Estimated by a model fitted to DFT

ML-HSE06 gives an interstitial chromium atom paired with an oxygen atom occupying a nitrogen lattice site (Cr_i–O_N) in wurtzite AlN (remark: shallow levels aren't counted) a transition level ε(+/0) measured from the VBM of 4.46 eV. ML-predicted HSE06 predicts that a tellurium atom occupying an oxygen lattice site paired with a beryllium atom occupying an indium lattice site (Te_O–Be_In) in c-In2O3 (remark: shallow levels aren't counted) has a transition level ε(3+/+) measured from the VBM of 1.47 eV. ML-predicted HSE06 predicts that C on Si's site next to Y on Si's site in α-quartz SiO2 (space group P3221) (remark: shallow levels aren't counted) has a transition level ε(2+/+) measured from the VBM of 0.07 eV. surrogate HSE06 predicts that Hf on Si's site next to interstitial Cr in beta-Si3N4 (space group P63/m) (remark: shallow levels aren't counted) has a transition level ε(+/0) measured from the VBM of 3.23 eV. ML-HSE06 gives S on Si's site next to interstitial Li in diamond cubic Si (space group Fd-3m) (remark: shallow levels aren't counted) a transition level ε(2+/+) measured from the VBM of 0.06 eV. ML-predicted HSE06 gives an interstitial potassium atom paired with a chlorine atom occupying an oxygen lattice site (K_i–Cl_O) in monoclinic ZrO2 (space group P21/c) (remark: shallow levels aren't counted) a transition level ε(2+/+) measured from the VBM of 4.69 eV. ML-predicted HSE06 predicts that Te on O's site next to a vacancy of O in monoclinic HfO2 (space group P21/c) (remark: shallow levels aren't counted) has a transition level ε(4+/2+) measured from the VBM of 1.52 eV. ML-HSE06 predicts that an iodine atom occupying an oxygen lattice site paired with an aluminum atom occupying a gallium lattice site (I_O–Al_Ga) in monoclinic InGaZnO4 (space group P2/m) (ordered alloy) (remark: shallow levels aren't counted) has a transition level ε(3+/2+) measured from the VBM of 0.24 eV. estimated HSE06 gives a copper atom occupying a silicon lattice site paired with a cadmium atom occupying a silicon lattice site (Cu_Si–Cd_Si) in sinoite (Si2N2O) (remark: shallow levels aren't counted) a transition level ε(2-/3-) measured from the VBM of 3.05 eV. ML-predicted HSE06 gives Sc on Mg's site next to Zr on Mg's site in MgO (space group Fm-3m) (remark: shallow levels aren't counted) a transition level ε(2+/+) measured from the VBM of 4.94 eV. estimated HSE06 predicts that an interstitial hydrogen atom paired with an interstitial copper atom (H_i–Cu_i) in wurtzite ZnO (remark: shallow levels aren't counted) has a transition level ε(2+/0) measured from the VBM of 2.46 eV. estimated HSE06 gives a missing carbon atom paired with antisite silicon on the carbon sublattice (v_C–Si_C) in 4H-SiC (remark: shallow levels aren't counted) a transition level ε(-/2-) measured from the VBM of 2.74 eV.